Surrogate-model predictions for materials that may not exist

ML-r2SCAN run on thulium oxyselenide (Tm2O2Se) [P-3m1] (remark: without LO-TO splitting) finished: top zone-centre optical mode = 473 cm^-1
ML-r2SCAN run on AlBr3O9 [P6_3] (remark: without LO-TO splitting) finished: top zone-centre optical mode = 913 cm^-1
ML-r2SCAN+rVV10 run on ordered Bi2Se1.5S1.5 [Pmc2_1] (remark: without LO-TO splitting) finished: top zone-centre optical mode = 272 cm^-1
ML-r2SCAN run on Na2LiAl4AgTe4S4 [Pc] (remark: without LO-TO splitting) finished: top zone-centre optical mode = 449 cm^-1
ML-r2SCANh run on Li3PoO3(OH) [P21/m] (remark: without LO-TO splitting) finished: top zone-centre optical mode = 3694 cm^-1
ML-HSE06 run on copper disulfide (CuS2) [P-42_1m] (remark: without LO-TO splitting) finished: top zone-centre optical mode = 514 cm^-1
ML-r2SCAN run on Al7B18 [Immm] (remark: without LO-TO splitting) finished: top zone-centre optical mode = 1060 cm^-1
ML-r2SCAN+U run on BaMnS2O8 [R-3] (remark: without LO-TO splitting) finished: top zone-centre optical mode = 1169 cm^-1